ML estimates (not simulated directly)

## LiAl3SnSb2 (Imm2), interstitial Sb, in the growth that favours it most
ML-r2SCAN+rVV10 with HSE06 band edges results
remark: further charges may be stable
formation energy with Fermi level in mid gap: 2.84 eV

## junction between β-Al$_{0.75}$In$_{0.5}$Ga$_{0.75}$O$_{3}$ and β-Al$_{0.25}$In$_{0.25}$Ga$_{1.5}$O$_{3}$, (001) orientation, at the in-plane lattice constant of β-Sc$_{2}$O$_{3}$
an ML model of a dielectric-dependent hybrid + SOC results
remark: this method failed a lab check
electron barrier from the first layer into the second: -0.03 eV

## Ti$_{3}$Zn$_{4}$O$_{10}$ (Pbca), neutral O vacancy defect (Vac$_{O}$), under oxygen-rich conditions
ML-r2SCAN meta-GGA results
formation energy: 4.59 eV

## amorphous As$_{7}$Ga$_{9}$S$_{12}$Te$_{72}$
ML-r2SCAN+D3 results
remark: a learned potential made the glass
estimated gap without tail states: 0.95 eV

## amorphous As$_{38}$Se$_{23}$Te$_{39}$
an ML model of a learned potential results
density: 4.99 g/cm³

## Fe$_{3}$V$_{2}$Ge$_{2}$ (R3m)
ML-r2SCAN meta-GGA results
formation energy: -0.17 eV/atom

## junction between Al$_{0.375}$Ga$_{0.625}$As$_{0.8125}$P$_{0.1875}$ and In$_{0.1875}$Al$_{0.8125}$P, (001) orientation, at the in-plane lattice constant of GaAs
ML-HSE06 + SOC results
remark: this method failed a lab check
hole barrier from the first layer into the second: 0.58 eV

## gallium(010) on magnesium oxide (110)
ML-r2SCAN+rVV10 with HSE06 band edges results
electron barrier: 2.72 eV

## film of PtAl(110) on gallium arsenide (110)
ML-r2SCAN+rVV10 results
remark: this method failed a lab check
work of separation: 1.67 J/m²

## LiRbS$_{2}$O$_{7}$ (I4/mmm), (001) slab, from the bulk band edges
ML-r2SCAN meta-GGA results
ionization energy: 6.82 eV

## ScCu/germanium(001) interface
ML-r2SCAN with HSE06 band edges results
remark: this method failed a lab check
electron barrier: 0.23 eV

## Ba4N2HBr (R-3m), at 300 K
ML-r2SCAN meta-GGA results
isotopically pure lattice thermal conductivity: 1.37 W/(m K)